Machine-learning estimates for known or invented materials (not first-principles results)

We ran ML-HSE06+SOC on the InxGa1−xAs (x = 0.25)/gallium phosphide heterojunction on In0.0625Al0.9375P(001) (remark: this method failed a lab check) and found that its band offset VBM(first layer) − VBM(second layer) is 0.73 eV.

We ran ML-DFT-r2SCAN on tetragonal ZnPt2Ge2O7 (P42/mnm, No. 136) (remark: without LO-TO splitting) and found that its ω_max(Γ) is 820 1/cm.

We ran ML-DFT-HSE06 on the F_O defect in orthorhombic Bi2Sr2O7 (Imma, No. 74) (remark: further charges may be stable) and found that its E(+1/0) - E_VBM is 1.62 eV.

We ran ML-r²SCAN+rVV10 with HSE06 band edges on monoclinic gallium(III) selenide (010) on orthorhombic barium zinc oxysulfide (010) and found that its band offset VBM(film) − VBM(substrate) is 1.05 eV.

When the hexagonal LaGa2(10-11)/trigonal hafnium disulfide (0001) interface is calculated with ML-r²SCAN+rVV10 with HSE06 band edges (remark: this method failed a lab check), the n-type Schottky barrier is 0.23 eV.

When the K_Ca defect in orthorhombic CaK2Cl4 (Cmmm, No. 65) (in the growth that favours it most) is calculated with ML-r²SCAN with HSE06 band edges (remark: further charges may be stable), the defect formation energy at mid-gap is 0.19 eV.

We ran ML-r²SCAN+rVV10 on a-Hf0.96Ga0.04Ox (remark: a learned potential made the glass) and found that its E is 151 GPa.

When tetragonal CrSb2O6 (P42/mnm, No. 136) is calculated with ML-DFT-PBEsol, the ρ(300 K) is 30.4 uOhm cm.

When amorphous Fe76Ni15P5C4 is calculated with ML-DFT-r2SCAN (remark: a learned potential made the glass), the dens. is 7.63 g/cm3.

When diffusion of interstitial oxygen in zinc-blende CdO (path: the easiest) is calculated with ML-r²SCAN+rVV10 on a learned potential's paths, the migration energy ΔE_m is 0.99 eV.

We ran ML-DFT-r2SCAN on tetragonal Rh2GdSi2 (I4/mmm, No. 139) and found that its incompressibility is 161 GPa.

We ran ML-DFT-r2SCAN on Ca2HgN (P63/mmc) and found that its incompressibility is 46.8 GPa.

We ran ML-r²SCAN+rVV10 with HSE06 band edges on the orthorhombic yttrium monosilicide (111)/monoclinic Sb2AsS2(20-1) interface (remark: this method failed a lab check) and found that its n-type Schottky barrier is 0.25 eV.

When the tin(100)/bismuth oxychloride (001) (matlockite type) interface is calculated with ML-r²SCAN+rVV10 (remark: this method failed a lab check), the reversible work per unit area to separate the interface into two free surfaces is 0.30 J m⁻².

We ran ML-DFT-r2SCAN on an osmium electrode on zirconia (remark: a learned potential made the glass) and found that its work per unit area to separate the interface without relaxation is 2.27 J m⁻².

When In22.4Al7.1Ga6.7Sn3.1O60.6 glass is calculated with ML-r²SCAN+rVV10 (remark: a learned potential made the glass), the E is 115 GPa.